Estimates for ideal, clean interfaces

When Cmcm Y3Ge4(001) grown on Pm-3m ZrIr3(111) is calculated with surrogate r2SCAN+rVV10, the work of separation per unit area is 3.36 J m-2.

We ran surrogate r2SCAN+rVV10 on P63mc MoN(10-11) on Pnma BaCu2S2(100) (remark: this method failed a lab check: work of separation) and found that its work of separation per unit area is 2.34 J m-2.